Q: What does an ML model of a dielectric-dependent hybrid + SOC give for the β-(Al0.25Ga0.75)2O3/β-Al0.75In0.25GaO3 heterojunction (substrate: β-Al1.25Ga0.75O3(001)) (remark: this method failed a lab check)?
A: The electron barrier from β-Al0.5Ga1.5O3 into β-Al0.75In0.25GaO3 is -0.02 eV.

Q: What does ML-r2SCAN+rVV10 give for the (100) surface plane of Ag5AsSe4 in Cmc21?
A: The E_vac − E_VBM is 5.35 eV.

Q: What does ML-r2SCAN+U give for YCr(BO3)2 in R-3?
A: The conduction-band effective mass is 2.25 m₀.

Q: What does ML-r2SCAN give for a neutral vacant nitrogen site (Va_N) in Mg4ThN4 in Cmmm (N-rich conditions)?
A: The E_form is 2.94 eV.

Q: What does ML-r2SCAN give for the (0001) surface plane of SrNi4C in P6/mmm?
A: The r2SCAN Ead(NH3) is -0.99 eV.

Q: What does ML-r2SCAN+rVV10 give for AsNH3F5 in P21/c?
A: The conduction-band effective mass is 0.82 m₀.

Task: estimate the ML model of a learned potential result for amorphous Y59Si41 oxide.
Answer: density 4.16 g/cm^3

Q: What does ML-r2SCAN give for Sr10B2C3N10O5 in P-1 (remark: without LO-TO splitting)?
A: The maximum zone-center phonon frequency (no LO-TO splitting) is 2420 1/cm.

Q: What does ML-r2SCAN+rVV10 give for SrVSe3 in bilayer form (remark: this method failed a lab check)?
A: The W_sep is 0.384 J/m2.

Q: What does ML-HSE06 give for Sc6Au2CO in Fmmm?
A: The predicted band gap Eg is 0.00 eV.

Task: estimate the ML-r2SCAN result for the (10-10) surface of Na2HfF6 in P-31m.
Answer: surface formation energy 0.36 J/m2

Task: estimate the ML-r2SCAN result for the (311) surface plane of GeBr2F4 in Fddd.
Answer: surface formation energy 0.07 J/m2

Q: What does ML-r2SCAN+rVV10 give for amorphous Sn59Se41 oxide (remark: a learned potential made the glass)?
A: The Young modulus is 71 GPa.

Q: What does ML-r2SCAN+rVV10 with HSE06 band edges give for a nitrogen-for-antimony substitution (N_Sb) in CdAlSbS in R3m (growth conditions giving the lowest defect formation energy) (remark: further charges may be stable)?
A: The formation energy ΔEf with the Fermi level at the center of the bandgap is 2.81 eV.

Task: estimate the ML-r2SCAN+rVV10 result for Ca3AgGe3 in Imm2.
Answer: G 34.8 GPa

Q: What does ML-HSE06 give for Sb on Te's site in CuZn2AlTe4 in I-42m (remark: further charges may be stable)?
A: The (0/-1) charge transition level above the VBM is 0.40 eV.

Task: estimate the ML-HSE06 + SOC result for the SiGe (Ge content 93.75%)/GeSn (Sn content 6.25%) heterojunction (substrate: Ge(110)) (remark: this method failed a lab check).
Answer: hole barrier from Si0.0625Ge0.9375 into Ge0.9375Sn0.0625 -0.19 eV

Task: estimate the ML-PBE0 result for CaCdTe2O8 in C2/m.
Answer: predicted band gap Eg 4.07 eV

Task: estimate the ML-r2SCAN+D3 result for amorphous Ga–Ge–Te (27 at.% Ga, 15 at.% Ge and 58 at.% Te) (remark: a learned potential made the glass).
Answer: ΔEf -0.17 eV per atom

Q: What does ML-r2SCAN and HSE06 give for SrZnSi2O6 in C2/c?
A: The high-frequency relative permittivity is 2.91.

Task: estimate the ML-r2SCAN+rVV10 result for monolayer BiOCl on Au(100).
Answer: unrelaxed work of adhesion 0.40 J/m2

Task: estimate the ML-HSE06 + SOC result for the InAs/InSb heterojunction (substrate: InP(001)) (remark: this method failed a lab check).
Answer: electron barrier from InAs into InSb 0.59 eV

Q: What does ML-r2SCAN give for Ag5GaS4 in P21/m (remark: without LO-TO splitting)?
A: The maximum zone-center phonon frequency (no LO-TO splitting) is 341 1/cm.

Task: estimate the ML-HSE06 result for CuCdGaTe3 in Cm.
Answer: predicted band gap Eg 0.96 eV

Task: estimate the ML-r2SCAN result for Hf3Pt2RhZn3 in P-62m.
Answer: Drude plasma frequency 3.63 eV

Q: What does ML-RPBE give for the (131) surface plane of Sn6N5 in C2/m?
A: The DFT (RPBE) adsorption energy for H* is -0.36 eV.

Task: estimate the ML-r2SCAN result for the (10-17) surface plane of Lu2CSe in R-3m.
Answer: workfunction 4.17 eV

Q: What does ML-r2SCAN+rVV10 give for amorphous aluminum gallium oxide (Ga/(Al+Ga) = 0.48) (remark: a learned potential made the glass)?
A: The Young modulus is 136 GPa.

Task: estimate the ML-r2SCAN+rVV10 with HSE06 band edges result for the V2O5(001)/CrCl3(0001) interface.
Answer: hole barrier from V2O5 into CrCl3 -1.30 eV

Task: estimate the ML-r2SCAN+rVV10 result for Ta4Co2MoSe12 in bilayer form (remark: this method failed a lab check).
Answer: W_sep 0.342 J/m2

Task: estimate the ML-r2SCAN with HSE06 band edges result for a TaNi2/SiGe(110) stack (remark: this method failed a lab check).
Answer: barrier height ΦBn 0.65 eV

Q: What does ML-r2SCAN+rVV10 give for the (201) surface of Ag2MgSiSe4 in Cm?
A: The surface formation energy is 0.44 J/m2.